Rough figures, taken from calculations and perturbed at random.

Question: For P_Ge or P_Si at the Si0.5Ge0.5/Si(111) interface (at a coverage of 1.95 × 10¹⁴ atoms cm⁻²) (remark: the alloy is an ordered stand-in), what is the interfacial segregation energy (Si bulk reference) in approximate r²SCAN? Answer: about 0.05 eV.
As for La on Al's site next to Ti on Al's site in alpha-Al2O3 (R-3c), the trap level E_t − E_v (3+/2+) with approximate HSE comes out at -0.10 eV.
Approximate r²SCAN | vacancy-assisted diffusion of substitutional gallium on titanium sites in C54 TiSi2 | migration barrier along [1 0 -1] | 3.6 eV
The approximate HSE result for the migration barrier for 3D diffusion of Zn migration by the interstitial mechanism in SiGe (F-43m, ordered zinc-blende, charge +2) is about 0.54 eV.
For La on Hf's site next to Zr on Hf's site in monoclinic HfO2 (P21/c), the association energy (positive if bound) for La_Hf (q = 0) + Zr_Hf (q = 0) → (La_Hf–Zr_Hf) (q = 0) expected from approximate HSE is 0.61 eV.
Method: approximate r²SCAN; property: lowest energy found relative to the nearest-neighbour configuration for defects 5.67 Å apart in charge state +1; structure: the V_As–Ga_As pair in ZB GaAs (remark: Ga_As–v_As can rearrange into a lower defect); value: 0.49 eV.
With approximate dielectric-dependent hybrid with spin–orbit coupling, the conduction-band edge of K0.5Na0.5Ta0.5Sb0.5O3 above that of NaTaO3 for NaTaO3/K0.5Na0.5Ta0.5Sb0.5O3 on SrTiO3(001) (remark: this method failed a lab check: barrier for electrons) is 0.67 eV.
Evaluating the association energy (positive if bound) for neutral defects for the W_Hf–La_Hf pair in ordered Hf0.5Zr0.5O2 (Pc, chemically ordered alloy) with approximate HSE gives about 3.01 eV.
[approximate r2SCAN+rVV10 with HSE06 band edges] The conduction-band edge of CdSe above that of NaI for cubic CdSe (110)/NaI (100) is about -2.0 eV.
Based on approximate r2SCAN+rVV10 with HSE06 band edges, the conduction-band edge of SnS above that of Mg2Ge for Pnma SnS(100) on Fm-3m Mg2Ge(111) is estimated at about 0.34 eV.
For the valence-band edge of InP above that of In0.8125Al0.1875As0.375P0.625 for InP/In0.8125Al0.1875As0.375P0.625 on InP(001), the approximate HSE06 with spin–orbit coupling value is about -0.29 eV.
The approximate r2SCAN+rVV10 with HSE06 band edges number for the valence-band edge of CsH above that of B4C of CsH (100)/B4C (010) is about 0.5 eV.
